Estimates for ideal, clean interfaces

| formula | method | remark | work of separation [J m-2] |
|---|---|---|---|
| Pm-3m TmAu(110) on R-3m PdCoO2(01-15) | ML-r2SCAN+rVV10 | - | 3.62 |
| BaAl2O4 (0001) (P6_322) on Cu2O (111) (Pn-3m) | ML-r2SCAN+rVV10 | - | 1.67 |
| YSi2 (10-11) (P6/mmm) on Mg2NF (101) (I4_1/amd) | ML-r2SCAN+rVV10 | this method failed a lab check: work of separation | 1.17 |
| Mo (110)/X2 oxyorthosilicate-type Y2SiO5 (−111) stack | ML-r2SCAN+rVV10 | this method failed a lab check: a work of adhesion's change between two substrates | 1.37 |
| Ru2Si (100) (Pnma) on PdP2O6 (210) (Pmna) | ML-r2SCAN+rVV10 | this method failed a lab check: work of separation | 2.19 |
| Cu2ZnSiS4 (110) (Pmn2_1) on NaRhO2 (10-14) (R-3m) | ML-r2SCAN+rVV10 | - | 0.79 |
| AgMg (110)/MnP-type PtSi (210) stack | ML-r2SCAN+rVV10 | this method has passed no lab check, and failed one on pairs that react | 2.14 |
| TaO2 (100) (P4_2/mnm) on InNbO4 (010) (P2/c) | ML-r2SCAN+rVV10 | this method failed a lab check: work of separation | 1.38 |
| I41md TaAs(001) on Cc Ga2Se3(010) | ML-r2SCAN+rVV10 | this method failed a lab check: work of separation | 2.23 |
| Mo (100) (Im-3m) on LiGa (100) (Fd-3m) | ML-r2SCAN+rVV10 | - | 3.66 |
| KPrTe2 (0001) (R-3m) on SmSI (0001) (R-3m) | ML-r2SCAN+rVV10 | - | 0.38 |
| YSi (010) (Cmcm) on Sr (0001) (P6_3/mmc) | ML-r2SCAN+rVV10 | - | 1.19 |